Machine-learned estimates follow: all values approximate what the named method would give, and none is a calculation or measurement. Some random noise has been added.

Turning to the nearest-neighbour configuration of Sr at a site normally held by Zn and the Pd_Zn substitutional defect in ZnSe (remark: all defects neutral), the ML-HSE06 defect-defect binding energy amounts to 0.7 eV.
Result for the 1NN complex of N occupying one O site with the P_Sn substitutional defect in SnO2, ML-HSE06 level, binding energy (drop in energy from two distant neutral defects to one neutral pair): 2.2 eV.
The work of separation (relaxed, with the impurity staying on whichever surface gives the lower energy) obtained with ML-r2SCAN for the TiN(001)/Ta-ended 211 MAX-type Ta2AlC(0001) interface with 9.2e14 C atoms per square centimetre (remark: not checked against measurements) is 1.5 J/m2.
With exchange and correlation described by ML-HSE06, the binding energy (cost of moving the two defects far apart, all species neutral) for the nearest-neighbour configuration of the Fe-on-Mo substitution and the C-on-S substitution in bulk 2H-MoS2 is 1.5 eV.
Next is the first-neighbour pair formed by S at a site normally held by Ge and the Li-on-Ge substitution in Ge, where ML-HSE06 puts the pair stabilization energy (energy saved by combining two neutral defects into a neutral complex) at 2.7 eV.
Method: ML-r2SCAN; property: work of adhesion (energy per area to part the interface into relaxed surfaces, leaving the impurity where the energy is lower); structure: the interface between Au(111) and Ti-ended 211 MAX-type Ti2SC(0001) containing N impurities at 1.3e15 cm⁻² (remark: not checked against measurements); value: 0.14 J/m2.
